Rough figures, taken from calculations and perturbed at random

[approximate HSE06] monoclinic HfO2, La_Hf-N_O complex (remark: La_Hf–N_O(0) has rearranged away from the named sites; the host may rearrange around La_Hf–N_O(0)): E(0/-2) − E_VBM = 2.49 eV
[approximate HSE06] Y2O3 [Ia-3], vacancy-mediated nitrogen diffusion, bixbyite, on O's site, paired with a vacancy of O, charge +1: kinetic barrier to long-range diffusion (in all three dimensions) = 1.18 eV
[approximate HSE06] monoclinic Ga2O3, nearest-neighbor pair of a Li_i interstitial and Zn substituting for Ga: binding energy for Zn_Ga(-1) + Li_i(+1) → Zn_Ga–Li_i(0) = 0.88 eV
[approximate HSE06] Ge [Fd-3m], Pd interstitial [0], diamond-cubic: migration barrier (in all three dimensions) = 0.35 eV
[approximate r2SCAN] AlAs [F-43m], Ca migration by the vacancy mechanism, zinc-blende, on Al's site, paired with a vacancy of Al, charge -4 (remark: The guest and the vacancy have formal charges of one sign, so they may repel, and be kept together only by the definition; In r2SCAN a form with the empty site further from the guest, or the host further rearranged, lies up to 0.1 eV below the lowest compact form; The r2SCAN search in 216 sites also met a path whose top is at only about 1.5 eV): activation energy for migration (in all three dimensions) = 1.78 eV
[approximate HSE06] wurtzite AlN, scandium substituting for aluminum beside carbon substituting for nitrogen: binding energy when E_F lies at the conduction band's bottom = -0.14 eV
[approximate HSE06] bixbyite In2O3 [Ia-3], C_O-Sn_In pair (remark: C_O–Sn_In(+5) may not be converged; the host may rearrange around C_O(+4)): binding energy (positive if they attract) (C_O(+4) + Sn_In(+1) → C_O–Sn_In(+5)) = -0.61 eV
[approximate r2SCAN] Cu2O [Pn-3m], interstitial hafnium diffusion, cuprite, charge +2 (remark: At the lowest form or the saddle a carrier is only weakly bound, and spreads over much of the supercell; The lowest form's or the saddle's largest moves, in the smaller cell and then in HSE06, add up to over 0.8 Å, so HSE06's value is less sure; At the highest saddle the closed shell isn't the lowest electronic state): hopping barrier for long-range diffusion (in all three dimensions) = 0.61 eV
[approximate HSE06] θ-Al2O3, Mg_Al-V_Al complex (remark: Mg_Al–v_Al(+2) can rearrange into a lower defect; the host may rearrange around Mg_Al–v_Al(+2); Mg_Al–v_Al can rearrange into a lower defect; the host may rearrange around v_Al(+1)): binding energy of the +2 complex = 1.08 eV
[approximate HSE06] bixbyite Sc2O3, F on the O site paired with substitutional Zr on the Sc sublattice: neutral binding energy = 0.66 eV
[approximate HSE06] c-Si, interstitial N atom directly beside S substituting for Si: binding energy, neutral complex from neutral partners = 1.7 eV
[approximate HSE06] WSe2 [P63/mmc], interstitial platinum diffusion, bulk 2H, charge 0: migration barrier (within the (0 0 1) plane) = 1.53 eV
[approximate r2SCAN] TiO2 [P42/mnm], P_i^+5, rutile (remark: In r2SCAN a form with the displaced host atom further from the guest, or the host further rearranged, lies up to 0.5 eV below the lowest compact form): migration barrier (along [0 0 1]) = 0.92 eV
[approximate HSE06] 4H-SiC [P63mc], Be atom occupying a Si site paired with a S atom occupying a C site: charge-neutral pair binding energy = 6.76 eV
[approximate HSE06] HfZrO4 [Pc], 1NN complex of a single W atom replacing Hf with Al substituting for Zr, an ordered alloy (remark: some electrons of Al_Zr–W_Hf(-4) may be the host's own; some electrons of W_Hf(-6) may be the host's own; W_Hf(-6) may not be converged; the host may rearrange around W_Hf(-6)): equilibrium binding energy at the conduction band's bottom = -0.37 eV
[approximate r2SCAN] garnet Y3Al5O12, Br atom at an interstitial site [-1] (remark: In r2SCAN a form with the displaced host atom further from the guest, or the host further rearranged, lies up to 0.9 eV below the lowest compact form): kinetic barrier to long-range diffusion (in all three dimensions) = 1.65 eV
[approximate HSE06] bulk hexagonal BN, nearest-neighbour pair of the B-on-N substitution and N occupying one B site: binding energy (positive if they attract) (between neutral defects) = 6.63 eV
[approximate r2SCAN] SnO, interstitial In, q = +1, tetragonal: migration barrier (within the (0 0 1) plane) = 0.89 eV
[approximate r2SCAN] La2O3, mobile interstitial Hf [+4], hexagonal: activation energy for migration (within the (0 0 1) plane) = 1.46 eV
[approximate HSE06] ZB GaAs, Si on Ga's site next to Si on Ga's site: equilibrium binding energy at the valence band's top = -0.19 eV
[approximate HSE06] tungstenite (WS2) [P63/mmc], W monovacancy next to an empty S lattice site: binding energy (positive if they attract) (v_S(0) + v_W(-2) → v_S–v_W(-2)) = 1.8 eV
[approximate HSE06] InGaZnO4 [P2/m], nearest-neighbor pair of the indium vacancy and hafnium in place of one indium atom, an ordered alloy (remark: the host may rearrange around Hf_In–v_In(+1); Hf_In–v_In can rearrange into a lower defect): position of the +1/-1 level above the VBM = 1.26 eV
[approximate HSE06] α-quartz SiO2, Al on Si's site next to Sn on Si's site: complex binding energy for total charge +1 = -0.16 eV
[approximate HSE06] wurtzite ZnO, nearest-neighbor pair of a S_O substitution and Cu on the Zn site (remark: Cu_Zn–S_O can rearrange into a lower defect): transition level for +2/+1 relative to the VBM = 0.42 eV